# Surrogate-model predictions for materials that may not exist (not first-principles results)

Zn(NH3)CS3 [P-1] by ML-r²SCAN+rVV10 => estimated electronic band gap 2.83 eV
tetragonal Zr3Cd2NiRu2Pt3 [No. 123] by ML-r2SCAN => estimated electronic band gap 0.00 eV
hexagonal Sr5(PO4)3Cl [No. 176] by ML-r2SCAN => estimated electronic band gap 6.09 eV
triclinic Y2Sc4CuBiO11 [No. 2] by ML-r2SCAN => estimated electronic band gap 2.07 eV